Predictions of a model fitted to DFT for possibly hypothetical materials (not simulated directly).

crystal; symmetry; system; functional; remark; result
monoclinic CrMgSr3O6; #15; -; ML-r2SCAN+U; without LO-TO splitting; highest Γ-point phonon frequency 646 1/cm
monoclinic BeP2; #15; Si_P defect, defect formation energy minimized over growth conditions; ML-r2SCAN with HSE06 band edges; further charges may be stable; defect formation energy E^f for a mid-gap Fermi level 1.53 eV
melt-quenched amorphous Si0.17Te0.61Se0.22; -; -; ML-r2SCAN+rVV10; a learned potential made the glass; material density 4.75 g cm⁻³
rhombohedral BaScAs2 (10-14) surface; #166; -; ML-r²SCAN; -; electron work function 3.85 eV
trigonal Au2MoCo2AlCa; #164; -; ML-r²SCAN; -; ωp 3.09 eV
orthorhombic GaCoN2; #33; V_N defect; ML-DD-RSH-CAM; further charges may be stable; trap level Et − Ev (0/1-) 1.95 eV
rhombohedral Nb2PbO6; #146; -; ML-r²SCAN; -; shear modulus G 40.1 GPa
monoclinic MoCo4Fe8Ca3O22 (20-1) surface; #12; from the bulk band edges; ML-r2SCAN+U; -; ionization potential 5.21 eV
Cu2ZnSiTe4(001)/Al4CO4(010) heterojunction; -; -; ML-r2SCAN+rVV10 with HSE06 band edges; -; valence band offset ΔEv (positive if lower in Al4CO4) 3.58 eV
monoclinic Pt6Ir3Mg16Ca8; #8; -; ML-r²SCAN; -; ωp 3.03 eV
KCuS; Pnma; Sn on S's site, in the growth that favours it most; ML-r2SCAN+rVV10 with HSE06 band edges; further charges may be stable; defect formation energy E^f for a mid-gap Fermi level 3.00 eV
cubic NbFeRa2O6; #225; -; ML-PBE0; -; estimated band gap 4.20 eV